Estimated by a model fitted to DFT

We ran surrogate r²SCAN+rVV10 on HoTl(110) deposited on Nb$_5$Te$_4$(100) and found that its work of separation is 1.06 J/m2.
When Ti$_3$AlN(100) deposited on Cd(10$\bar{1}$1) is calculated with surrogate r²SCAN+rVV10, the work of separation is 2.09 J/m2.
When Cu$_3$Ge(100) deposited on Ti$_2$AlN(0001) is calculated with surrogate r²SCAN+rVV10, the work of separation is 4.1 J/m2.
When Zr$_2$Si(001) deposited on LiO(10$\bar{1}$2) is calculated with surrogate r²SCAN+rVV10 (remark: this method failed a lab check: work of separation), the work of separation is 8.34 J/m2.
When Ag(110) deposited on YbSi$_2$(11$\bar{2}$1) is calculated with surrogate r²SCAN+rVV10, the work of separation is 1.74 J/m2.
When ScSb(100) deposited on Ta(111) is calculated with surrogate r²SCAN+rVV10, the work of separation is 2.33 J/m2.
When β-W(100) deposited on Ag$_2$O$_3$(010) is calculated with surrogate r²SCAN+rVV10 (remark: this method failed a lab check: work of separation), the work of separation is 8.21 J/m2.
When the Sr(001)–α-silicon nitride-structured Si$_3$N$_4$(0001) interface is calculated with surrogate r²SCAN+rVV10 (remark: this method failed its lab check), the work of separation is 1.82 J/m2.